Crystal; Symmetry; System; Theory; Remark; Result
Sb2AsS2; C2/m; -; ML-DFT-r2SCAN; -; predicted electronic band gap 0.38 eV
Cu2O; Cmcm; -; ML-DFT-HSE06; -; electronic part of the relative permittivity (εel) 5.93
amorphous Si84B8La8 oxynitride with 40% N; -; -; ML-r2SCAN+rVV10; a learned potential made the glass; modulus of elasticity in tension 119 GPa
Zn(0001)/BaWO4(101) stack; -; -; ML-r2SCAN+rVV10; this method failed a lab check; interface separation energy 0.46 J m⁻²
orthorhombic InBr(110)/tetragonal CuGaSe2(110) junction; -; -; ML-r2SCAN+rVV10; this method failed a lab check; work of separation per unit area 0.42 J m⁻²
CaTa3CrAu3(100) surface; Im-3m; -; ML-DFT-PBEsol; -; surface energy γ 1.55 J m⁻²
Rb5Te2Pd2S3O20F3; P-1; (0001) surface, from the bulk band edges; ML-DFT-HSE06; -; ionisation energy 6.74 eV
monolayer SnS2 supported on ZrSiS; -; -; ML-r2SCAN+rVV10 with HSE06 band edges; this method failed a lab check; barrier height ΦBn 0.26 eV